Values estimated by a neural network for known or invented materials

Q: What does ML-r2SCAN meta-GGA give for hafnium in nickel at 550 K?
A: The ΔG_seg (bulk → GB) is -0.9 eV.

Task: estimate the ML-r2SCAN meta-GGA result for tin in silver at 400 K.
Answer: ΔG_seg (bulk → GB) -0.2 eV

Task: estimate the ML-HSE06 + spin-orbit coupling result for the Zn0.875Cd0.125Te/Al0.0625Ga0.9375As0.3125Sb0.6875 heterojunction (substrate: ZnTe(001)) (remark: this method failed a lab check).
Answer: hole barrier from Zn0.875Cd0.125Te into Al0.0625Ga0.9375As0.3125Sb0.6875 -0.6 eV

Q: What does ML-r2SCAN+rVV10 with HSE06 band edges give for P63/mmc Hf(0001) on P-43m Cu3NbSe4(110), fit 4 (remark: this method failed a lab check)?
A: The n-SBH is 0.6 eV.